We used a machine-learned model to estimate what the named method would give for every value below; these are not calculations or measurements. Some random noise has been added.

Turning to interstitial Mn at the buried interface of Lu (hcp)-covered Si(111) (remark: an idealized interface), the surrogate r2SCAN interfacial segregation energy (energy at the preferred interface site, taking the semiconductor interior as zero) amounts to -2.5 eV.
[surrogate HSE06] The pairwise binding energy for a pair of adjacent defects in ZrO2 (P21/c) comprising a single W interstitial and the Nb_i defect (remark: all defects neutral) is 0.4 eV.
With exchange and correlation described by surrogate HSE06, the neutral binding energy (referenced to the two isolated neutral defects, positive if pairing is favoured) for the Li-on-Ga substitution adjacent to a single Zr atom replacing Ga in In0.5Ga0.5As, with In and Ga in alternate (001) planes (the real alloy is mostly random) is 1.2 eV.
In the case of the vacancy-dopant cluster Bi2Sn2V in silicon (remark: all defects neutral), the total cluster binding energy from surrogate HSE06 is 5.0 eV.
Surrogate r2SCAN+rVV10 puts the interfacial work of separation for Sn(100) deposited over 2.5 atoms/nm² of Al on Mo2B(101) (CuAl2 structure) (remark: this method has passed no lab check, and failed one on pairs that react) at 2.4 J/m2.
For the Ga vacancy and Al at an interstitial site side by side in InGaAs2 (remark: all defects neutral), surrogate HSE06 gives the pairwise binding energy as 4.1 eV.
Surrogate HSE06 | Ca on a host lattice site next to one Pt atom in an interstitial position in Si (Fd-3m) | pair binding energy (energy of the isolated neutral defects minus that of the neutral pair) | 2.64 eV
The surrogate r2SCAN relaxed separation work for Sn(100) bonded to MoO2(-101) (tugarinovite structure) with 10.2 atoms/nm² of Mn in between (remark: not checked against measurements) is 1.01 J/m2.
Property: binding energy (separated minus paired, all defects neutral); system: the 1NN complex of a single Mg atom replacing Zn with Cl at a site normally held by O in ZnO (P63mc); surrogate HSE06 value: about 0.8 eV.
Method: surrogate r2SCAN; property: interfacial dopant segregation energy; structure: GdSi2 (ThSi2 type) on Si(110) with a single Te atom replacing Si at the interface (remark: an idealized interface); value: about -2.04 eV.
Based on surrogate r2SCAN, the minimum segregation energy (interface minus semiconductor interior, at the most favourable site) for a single Zn atom replacing Ge sitting between the Tl film and the Ge(001) surface (remark: an idealized interface) is estimated at -0.7 eV.
For the Pd interstitial at the boundary between Si(111) and a film of CrGe (remark: an idealized interface), surrogate r2SCAN gives the solute segregation energy (energy with the dopant at its preferred interface site less that with it in the semiconductor) as about -1.2 eV.
Property: interfacial work of separation; system: Au(001) on W2C(101) (ζ-Fe2N structure) with H at 1/2 monolayer coverage where the two meet (remark: this method has passed no lab check, and failed one on pairs that react); surrogate r2SCAN+rVV10 value: about 2.4 J/m².
Turning to a defect pair in germanium with Fe substituting for Ge next to La occupying one Ge site, the surrogate HSE06 pair binding energy (energy of the isolated neutral defects minus that of the neutral pair) amounts to about 1.4 eV.
The segregation energy (final minus initial energy as the dopant leaves the semiconductor interior for the best interface site) that surrogate r2SCAN assigns to Zn on the Si sublattice at the interface of Cd (hcp) on Si(111) (remark: an idealized interface) is -0.91 eV.
What does surrogate r2SCAN+rVV10 give for the impurity-modified work of separation of W(110) on rock salt-type NbN(110) with 9.7e14 atoms/cm² of O where the two meet (remark: this method has passed no lab check, and failed one on pairs that react)? 1.5 J/m².
